Estimated by a model fitted to DFT

Q: What does ML-estimated r2SCAN+rVV10 give for MnF2(110) (P4_2/mnm) grown on SnO2(110) (P4_2/mnm)?
A: The work of separation per unit area is 1.94 J/m².

Q: What does ML-estimated r2SCAN+rVV10 give for V6C5(0001) (P3_112) grown on Al(111) (Fm-3m)?
A: The work of separation per unit area is 4.1 J/m².

Q: What does ML-estimated r2SCAN+rVV10 give for Mo2N(001) (I4_1/amd) grown on Ta2B(001) (I4/mcm)?
A: The work of separation per unit area is 5.16 J/m².

Q: What does ML-estimated r2SCAN+rVV10 give for NbGa3(001) (I4/mmm) grown on Pt2B(0001) (P6_3/mmc)?
A: The work of separation per unit area is 3.64 J/m².

Q: What does ML-estimated r2SCAN+rVV10 give for Au(001) on NbB(010) (CrB structure) (remark: this method has passed no lab check, and failed one on pairs that react)?
A: The interface separation energy is 3.8 J/m².

Q: What does ML-estimated r2SCAN+rVV10 give for Ti3AlC(100) (Pm-3m) grown on Ti3Al(10-10) (P6_3/mmc)?
A: The work of separation per unit area is 3.9 J/m².

Task: estimate the ML-estimated r2SCAN+rVV10 result for P63mc CdBr2(0001) [4H polytype] on P-3m1 Hf2N2S(0001).
Answer: work of separation per unit area 0.24 J/m²

Q: What does ML-estimated r2SCAN+rVV10 give for ScAl3(111) (Pm-3m) grown on Ag3Sn(001) (Pmmn)?
A: The work of separation per unit area is 1.87 J/m².